# ML estimates for materials that may not exist (not simulated directly)

With ML-HSE06, we obtain for C on P's site in FeP4 (space group P21/c) (remark: further charges may be stable) a donor level (+1/0) above E<sub>v</sub> of 0.4 eV.
With ML-r2SCAN with HSE06 band edges, we obtain for interstitial H in In2SnO5 (space group Cmcm) (remark: further charges may be stable) a donor level (+1/0) above E<sub>v</sub> of 2.9 eV.
With ML-r2SCAN with HSE06 band edges, we obtain for the point defect V<sub>O</sub> in NiSO<sub>4</sub> (space group No. 63) (remark: further charges may be stable) a donor level (+1/0) above E<sub>v</sub> of 1.3 eV.
With ML-DD-RSH-CAM, we obtain for the point defect V<sub>N</sub> in BeCN<sub>2</sub> (space group No. 194) (remark: further charges may be stable) a donor level (+1/0) above E<sub>v</sub> of 4.4 eV.
Calculations on the point defect F<sub>O</sub> in W<sub>2</sub>ScCsO<sub>8</sub> (space group No. 164) with ML-HSE06 (remark: further charges may be stable) yield a donor level (+1/0) above E<sub>v</sub> of 4.3 eV.
Calculations on the point defect Ni<sub>Na</sub> in Na<sub>2</sub>S (space group No. 225) with ML-HSE06 (remark: further charges may be stable) yield a donor level (+1/0) above E<sub>v</sub> of 2.0 eV.
Calculations on P vacancy in Sr3Sn2P4 (space group P21/c) with ML-DD-RSH-CAM (remark: further charges may be stable) yield a donor level (+1/0) above E<sub>v</sub> of 1.5 eV.
With ML-r2SCAN+rVV10 with HSE06 band edges, we obtain for a vanadium-for-magnesium substitution in CdMgGe<sub>2</sub>As<sub>4</sub> (space group No. 82) (remark: further charges may be stable) a donor level (+1/0) above E<sub>v</sub> of 0.6 eV.
With ML-r2SCAN with HSE06 band edges, we obtain for a native O interstitial in trigonal LaBiGeO6 (space group P312, no. 149) (remark: further charges may be stable) a donor level (+1/0) above E<sub>v</sub> of 1.7 eV.
With ML-HSE06, we obtain for the point defect Sb<sub>Ge</sub> in GeS<sub>2</sub>O<sub>6</sub> (space group No. 14) (remark: further charges may be stable) a donor level (+1/0) above E<sub>v</sub> of 2.8 eV.
Calculations on a vanadium-on-tellurium antisite defect in VAgTeO<sub>5</sub> (space group No. 14) with ML-HSE06 (remark: further charges may be stable) yield a donor level (+1/0) above E<sub>v</sub> of 1.3 eV.
Calculations on the point defect Na<sub>i</sub> in RbNa<sub>2</sub>ScP<sub>2</sub>O<sub>8</sub> (space group No. 2) with ML-DD-RSH-CAM (remark: further charges may be stable) yield a donor level (+1/0) above E<sub>v</sub> of 7.8 eV.
With ML-r2SCAN with HSE06 band edges, we obtain for the point defect Zn<sub>Mg</sub> in ZnMg<sub>2</sub>LaP<sub>3</sub> (space group No. 4) (remark: further charges may be stable) a donor level (+1/0) above E<sub>v</sub> of 0.0 eV.
Calculations on the point defect H<sub>i</sub> in GaP (space group No. 186) with ML-r2SCAN with HSE06 band edges (remark: further charges may be stable) yield a donor level (+1/0) above E<sub>v</sub> of 1.1 eV.
With ML-DD-RSH-CAM, we obtain for Co vacancy in TiCoIrSi (space group F-43m) (remark: further charges may be stable) a donor level (+1/0) above E<sub>v</sub> of 0.4 eV.
Calculations on the point defect Ge<sub>Ga</sub> in Ga<sub>2</sub>Ru (space group No. 70) with ML-HSE06 (remark: further charges may be stable) yield a donor level (+1/0) above E<sub>v</sub> of 0.6 eV.
Calculations on the point defect H<sub>N</sub> in AlGe<sub>3</sub>N<sub>5</sub> (space group No. 194) with ML-r2SCAN with HSE06 band edges (remark: further charges may be stable) yield a donor level (+1/0) above E<sub>v</sub> of 2.2 eV.
With ML-r2SCAN with HSE06 band edges, we obtain for the point defect Cl<sub>O</sub> in Zr<sub>3</sub>HfO<sub>8</sub> (space group No. 1) (remark: further charges may be stable) a donor level (+1/0) above E<sub>v</sub> of 4.9 eV.
Calculations on Te vacancy in Bi2Te3 (space group C2/m) with ML-DD-RSH-CAM (remark: further charges may be stable) yield a donor level (+1/0) above E<sub>v</sub> of 0.5 eV.
With ML-HSE06, we obtain for the point defect Ga<sub>Sn</sub> in SnO<sub>2</sub> (space group No. 136) (remark: further charges may be stable) a donor level (+1/0) above E<sub>v</sub> of 0.3 eV.
With ML-HSE06, we obtain for the point defect N<sub>O</sub> in ScLi<sub>2</sub>IO<sub>6</sub> (space group No. 146) (remark: further charges may be stable) a donor level (+1/0) above E<sub>v</sub> of 1.6 eV.
Calculations on a nitrogen antisite on the silver site in AgC2N3 (space group P21/m) with ML-HSE06 (remark: further charges may be stable) yield a donor level (+1/0) above E<sub>v</sub> of 0.9 eV.
With ML-r2SCAN+rVV10 with HSE06 band edges, we obtain for Br vacancy in Rb3Sb2Br9 (space group P21/c) (remark: further charges may be stable) a donor level (+1/0) above E<sub>v</sub> of 1.4 eV.
Calculations on the point defect Cl<sub>O</sub> in foordite Nb<sub>2</sub>SnO<sub>6</sub> with ML-HSE06 (remark: further charges may be stable) yield a donor level (+1/0) above E<sub>v</sub> of 2.1 eV.